Please note that all values here are machine-learned estimates of the indicated method's results, not actual calculations or measurements. Some random noise has been added.

The surrogate r²SCAN result for the segregation energy (negative when the best interface site is more stable than a site inside the semiconductor) of an interstitial zirconium atom at the Si(100) face beneath a layer of TaRh3 (relaxed from COD 1537859) (remark: an idealized interface) is -3.0 eV.
For Fe(110) on SrF2(111) (fluorite type) with sulfur at 2.3 atoms per nm² trapped beneath the film (remark: not checked against measurements), we find the surrogate r²SCAN relaxed work of separation (impurity left on the energetically preferred surface) to be about 0.1 J/m².
Next is Pt(111) on IrO2(110) (rutile type) with 11.3 boron atoms per square nanometre between them (remark: not checked against measurements), where surrogate r²SCAN puts the relaxed interfacial work of separation at 3.67 J/m².
This section concerns the Ni_i-Ti_i associate in beta-Ga2O3 (C2/m, #12), whose pair binding energy (energy released on pairing) for neutral defects in surrogate HSE is 0.3 eV.
Estimated film-substrate work of separation (including relaxation, with the impurity remaining on the surface where it is more stable) for a layer of Tl(0001) on a substrate of TaSi2(10-11) (C40 type) with titanium impurities at 1.4e15 cm⁻² sandwiched between them (remark: this method has passed no lab check, and failed one on pairs that react) (surrogate r2SCAN+rVV10): 2.2 J/m².
Density functional theory with surrogate HSE puts the binding energy of the complex for neutral defects (positive if bound) for the Ag(Ti)–Scᵢ complex in rutile (titanium dioxide) at about 5.25 eV.
[surrogate HSE] The binding energy (positive if they attract) (between neutral defects) for the Ba-Mn pair (Ba_La–Mn_La) in A-La2O3 is 1.1 eV.
Here the segregation energy (best interface site versus semiconductor bulk, negative values favour pile-up) for an interface between TiAl3 and Si(111) containing an interstitial silver atom (remark: an idealized interface) is given by surrogate r²SCAN as about -2.6 eV.
In the surrogate r2SCAN+rVV10 description of Pd(001) deposited over 8.8e14 atoms/cm² of carbon on CdF2(111) (fluorite type) (remark: this method failed a lab check: a work of adhesion's change between two substrates), the relaxed film-substrate work of separation is 0.8 J/m².
Surrogate r²SCAN puts the dopant segregation energy (positive if the dopant prefers the semiconductor interior to every interface site) for a single aluminum atom replacing Si at the interface that Si(100) forms with amorphous La0.8Si0.2O1.6 (remark: an idealized interface; a learned potential made the glass) at -1.3 eV.
In this work, the relaxed work of separation for the interface between Pt(111) and B-ended ReB2(0001) (rhenium diboride type) containing titanium at 13.8 atoms per nm² (remark: this method has passed no lab check, and failed one on pairs that react) at the surrogate r2SCAN+rVV10 level is about 7.2 J/m².
Our surrogate r²SCAN estimate of the segregation energy (final minus initial energy as the dopant leaves the semiconductor interior for the best interface site) for substitutional arsenic at an interface site in the ZrMo2/Si(110) stack (remark: an idealized interface) is -1.1 eV.
